Values estimated by a neural network for known or invented materials

an ML model of a learned potential gives a-S₀.₄₉As₀.₄₁Se₀.₁ a density ρ of 3.23 g/cm3. an ML model of a learned potential predicts that a-Se₀.₄₁Te₀.₄₁As₀.₁₈ has a density ρ of 4.97 g/cm3.